{"compound": "PbZrO3/LaScO3 on GdScO3(001)", "method": "an ML model of a dielectric-dependent hybrid with spin–orbit coupling", "remark": "this method failed a lab check", "hole barrier from the first layer into the second [eV]": 0.8}
{"compound": "Ge–As–Te–S glass (22 at.% Ge, 13 at.% As, 16 at.% Te and 49 at.% S)", "method": "an ML model of a learned potential", "density [g/cm³]": 3.4}
{"compound": "OsTaSi", "space_group": "#46", "system": "interchange of one Os atom and one Ta atom, charge: 0", "method": "ML-r2SCAN meta-GGA", "energy to exchange two nearby atoms [eV]": 1.2}
{"compound": "Al11Ni3", "space_group": "#71", "method": "ML-r2SCAN, quasi-harmonic to first order", "mean linear thermal expansion at 300 K by r2SCAN [10⁻⁶/K]": 13}
{"compound": "C", "space_group": "#194", "system": "Mo as a dilute alloying solute", "method": "ML-r2SCAN+rVV10", "heat of solution from its element [eV]": 4.7}
{"compound": "Ba2SiO4(110) surface", "space_group": "#62", "system": "from the bulk band edges", "method": "ML-r2SCAN meta-GGA", "ionization potential [eV]": 5.6}
{"compound": "ordered Hf0.5Zr1.5Se3", "space_group": "#12", "system": "interchange of one Hf atom and one Zr atom, charge: 0", "method": "ML-r2SCAN meta-GGA", "energy to exchange two nearby atoms [eV]": 0.0}
{"compound": "Re2Mg2Te5", "space_group": "#148", "system": "W on the Re site, in the growth that favours it most", "method": "ML-r2SCAN+rVV10 with HSE06 band edges", "remark": "further charges may be stable", "formation energy with Fermi level in mid gap [eV]": 1.1}
{"compound": "SnTi4Ta3", "space_group": "#123", "method": "ML-r2SCAN meta-GGA", "estimated band gap [eV]": 0.0}
{"compound": "InP/In0.5Al0.5As0.5625Sb0.4375 on InAs0.625P0.375(001)", "method": "ML-HSE06 with spin–orbit coupling", "remark": "this method failed a lab check", "hole barrier from the first layer into the second [eV]": -0.5}
{"compound": "Y2CaO4", "space_group": "#62", "system": "Ca self-interstitial", "method": "ML-HSE06 hybrid DFT", "remark": "further charges may be stable", "transition level above valence band (+1/0) [eV]": 5.1}
{"compound": "BiAsS3(010) surface", "space_group": "#14", "method": "ML-r2SCAN+D4", "ionization potential [eV]": 5.8}